Predictions of a model fitted to DFT for possibly hypothetical materials (not calculations).

a-(TiO2)0.83(Al2O3)0.076(Ta2O5)0.047(La2O3)0.047 by ML-r2SCAN+rVV10 (remark: a learned potential made the glass) -> formation energy E_f -3.3 eV per atom
trigonal Li5 Nb6 O12 Ra1 (No. 147) by ML-r2SCAN -> ΔE_f -2.5 eV per atom
orthorhombic Bi1 La1 O2 Se1 (No. 63) by ML-r2SCAN -> estimated energy gap 2.5 eV
a-Si0.81Nb0.19O0.35N1.16 by ML-r2SCAN+rVV10 (remark: a learned potential made the glass) -> elastic modulus (E) 187 GPa
tetragonal Ir1 Ni1 Pd1 Pt1 (No. 119) by ML-r2SCAN -> shear modulus 108 GPa
YBe13 (Amm2) by ML-r2SCAN -> shear modulus 123 GPa
β-diantimony trioxide, H_i center, in the growth limit that most favours this defect by ML-r2SCAN with HSE06 band edges (remark: further charges may be stable) -> formation energy (E_F = E_g/2) 0.7 eV
largely disordered Lu on amorphous Al2O3 by ML-r2SCAN (remark: a learned potential made the glass) -> work of separation W_sep without relaxation 4.9 J/m^2
Pnnm Pd2B(010) on F-43m GaAs(110) by ML-r2SCAN+rVV10 (remark: this method failed a lab check) -> W_sep 1.4 J/m^2
tetragonal Ba1 Ca1 O6 Ti2 (No. 123), (211) facet by ML-r2SCAN -> γ_surf 1.1 J/m^2
trigonal B4 Li2 Mg1 Na2 (No. 164) by ML-r2SCAN+rVV10 -> shear modulus 23 GPa
CdGeSiO5 (C2/c) by ML-r2SCAN -> electronic contribution to the dielectric constant from r2SCAN 3.5
Be4GaFe2AuC2 (C2/m) by ML-HSE06 -> estimated energy gap 0.0 eV
orthorhombic Cu1 Mn1 O4 Pd1 (No. 74) by ML-r2SCAN+U, with PBEsol+U's ε∞ -> static dielectric constant ε_0 24
orthorhombic Cu3 Nb25 Ti2 (No. 65) by ML-r2SCAN -> estimated energy gap 0.0 eV
InGaAs (In fraction 0.3125)/In0.3125Al0.6875As0.3125P0.6875 heterostructure, strained to Ge (110) by ML-HSE06+SOC (remark: this method failed a lab check) -> VBO (In0.3125Ga0.6875As relative to In0.3125Al0.6875As0.3125P0.6875) 0.8 eV